# Learned estimates of DFT results for real and hypothetical materials

Calculations on non-crystalline Mg36As15Te49 with ML-r²SCAN+rVV10 (remark: a learned potential made the glass) yield a material density of 4.54 g/cm^3.

Calculations on Sn2Sb2Se5 (Pnma) with ML-r²SCAN+rVV10 (remark: without LO-TO splitting) yield a top zone-centre optical mode of 209 cm^-1.

Calculations on the AlAsSb (Sb fraction 0.625)/GaAsSb (Sb fraction 0.875) heterojunction, strained to InP (110) with ML-HSE06 + SOC (remark: this method failed a lab check) yield a conduction band offset E_c(GaAs0.125Sb0.875) − E_c(AlAs0.375Sb0.625) of -0.05 eV.

With an ML model of the study of adsorption in HSE06 (starting from r²SCAN+rVV10's structures), we obtain for the (010) InMgAgTe3 surface (Cm) a CO adsorption energy (HSE06) of -0.34 eV.